Compound  Theory  Remark  Hole barrier from the first layer into the second [eV]
In0.4375Al0.5625As/In0.25Al0.75As on In0.75Al0.25As(001)  ML-HSE06 with spin–orbit coupling  this method failed a lab check  0.0
In0.75Ga0.25As0.5625Sb0.4375/In0.5Al0.375Ga0.125As0.75Sb0.25 heterojunction on InAs0.6875P0.3125(001)  ML-HSE06 with spin–orbit coupling  this method failed a lab check  0.4
Ga0.625In0.375As/AlAs heterojunction on GaP(001)  ML-HSE06 with spin–orbit coupling  this method failed a lab check  0.8
Ga0.6875Al0.3125N/Al0.8125In0.1875N heterojunction on In0.3125Al0.6875N(0001)  ML-HSE06 with spin–orbit coupling  this method failed a lab check  0.2
In0.75Ga0.25As0.5625P0.4375/Ga0.6875In0.3125As heterojunction on InP(001)  ML-HSE06 with spin–orbit coupling  this method failed a lab check  -0.2
GaAs/In0.3125Al0.6875As on In0.375Al0.625As(001)  ML-HSE06 with spin–orbit coupling  this method failed a lab check  0.5
Cd0.75Zn0.25Te/Mg0.25Cd0.75Te heterojunction on CdTe(001)  ML-HSE06 with spin–orbit coupling  this method failed a lab check  0.2
In0.1875Al0.8125N/In0.3125Al0.4375Ga0.25N on GaN(0001)  ML-HSE06 with spin–orbit coupling  this method failed a lab check  -0.4
Ge0.90625Si0.09375/AlSb0.375P0.625 heterojunction on GaP(001)  ML-HSE06 with spin–orbit coupling  this method failed a lab check  0.6
In0.6875Ga0.3125As0.625Sb0.375/Mg0.25Cd0.75Te heterojunction on CdS(001)  ML-HSE06 with spin–orbit coupling  this method failed a lab check  0.4
Cd0.3125Mg0.6875S0.5625Te0.4375/ZnTe heterojunction on InAs0.5P0.5(001)  ML-HSE06 with spin–orbit coupling  this method failed a lab check  -0.8
GaSb0.5As0.5/Ga0.1875In0.8125P heterojunction on In0.3125Al0.6875As(110)  ML-HSE06 with spin–orbit coupling  this method failed a lab check  0.9
Zn0.6875Cd0.3125Se/Zn0.5625Mg0.4375Se0.75Te0.25 on Zn0.8125Cd0.1875Se0.5625Te0.4375(001)  ML-HSE06 with spin–orbit coupling  this method failed a lab check  0.0
CdS0.5Se0.5/AlSb on InAs(110)  ML-HSE06 with spin–orbit coupling  this method failed a lab check  -1.5
In0.25Ga0.75As0.6875Sb0.3125/Ga0.9375Al0.0625Sb heterojunction on GaAs(001)  ML-HSE06 with spin–orbit coupling  this method failed a lab check  -0.5
In0.3125Al0.25Ga0.4375As/In0.125Al0.875As0.8125Sb0.1875 heterojunction on InP(001)  ML-HSE06 with spin–orbit coupling  this method failed a lab check  0.1